These calculated values have been blurred a little, so none is exact

Task: estimate the approximate r²SCAN result for Hf hopping between interstitial positions in bixbyite indium oxide (net charge +4) (remark: In r2SCAN a form with the displaced host atom further from the guest, or the host further rearranged, lies up to 0.9 eV below the lowest compact form).
Answer: 3D migration barrier 1.25 eV

Task: estimate the approximate r²SCAN result for Zn hopping between interstitial positions in wurtzite gallium nitride (doubly positive).
Answer: migration barrier within the (0 0 1) plane 1.45 eV

Task: estimate the approximate HSE06 result for Na hopping between interstitial positions in ordered crystalline IGZO (singly positive).
Answer: E_m along [0 1 0] 0.49 eV

Q: What does approximate r²SCAN give for Ge hopping between interstitial positions in cuprite cuprous oxide (net charge 0) (remark: The lowest form's or the saddle's largest moves, in the smaller cell and then in HSE06, add up to over 0.8 Å, so HSE06's value is less sure)?
A: The 3D migration barrier is 0.86 eV.

Task: estimate the approximate HSE06 result for Co hopping between interstitial positions in anatase titanium dioxide (triply positive, unpaired electrons: 2).
Answer: 3D migration barrier 0.5 eV

Task: estimate the approximate r²SCAN result for Ca hopping between interstitial positions in bulk 2H-tungsten diselenide (doubly positive) (remark: r2SCAN's barrier changed by -0.26 eV from the smaller supercell to the larger, so it may not be converged in the cell's size).
Answer: migration barrier within the (0 0 1) plane 1.39 eV

Task: estimate the approximate r²SCAN result for K migration by the interstitial mechanism in BAs in F-43m (zinc-blende, charge +1).
Answer: 3D migration barrier 1.16 eV

Task: estimate the approximate HSE06 result for vacancy-assisted diffusion of substitutional Cl on F sites in fluorite-type calcium fluoride (singly positive).
Answer: 3D migration barrier 0.61 eV

Task: estimate the approximate r²SCAN result for Li hopping between interstitial positions in ordered zinc-blende SiGe (singly positive).
Answer: 3D migration barrier 0.3 eV

Q: What does approximate r²SCAN give for S migration by the interstitial mechanism in Si3N4 in P63/m (β-phase, charge -2)?
A: The E_m along [0 0 1] is 0.03 eV.

Task: estimate the approximate r²SCAN result for vanadium migration by the vacancy mechanism in CoSi2 in Fm-3m (fluorite-type, on Co's site, paired with a vacancy of Co) (remark: The search reached its limit of time before it had tried every likely hop, so a lower path is likelier than usual).
Answer: 3D migration barrier 3.12 eV

Task: estimate the approximate HSE06 result for B hopping between interstitial positions in ordered ferroelectric HZO (triply positive).
Answer: E_m along [1 0 0] 0.36 eV